According to ML-r²SCAN, Mn2SnTi (space group Fm-3m) has a states at Fermi level with spin-orbit coupling of 0.72 per eV per atom.

At the ML-r2SCAN+rVV10 level, Hf3Ge3Se4O8 (space group P4/nmm) shows a mean phonon frequency of 308 cm-1.